C10H10CrO5S (P-1)
functional: ML-r2SCAN+rVV10
rigidity modulus: 6 GPa

ReSeS (P-3m1), vacant S site
functional: ML-r2SCAN+rVV10 with HSE06 band edges
remark: further charges may be stable
(0/1-) acceptor level above the valence band: 1.0 eV

CuAlTe2 (I-42d)
functional: ML-r²SCAN
remark: without LO-TO splitting
highest Γ-point phonon frequency: 318 cm⁻¹

Os(0001) on a Mo-terminated MoB2(0001) substrate
functional: ML-r2SCAN+rVV10
remark: this method failed a lab check
ideal work of separation (W_sep): 6.0 J/m^2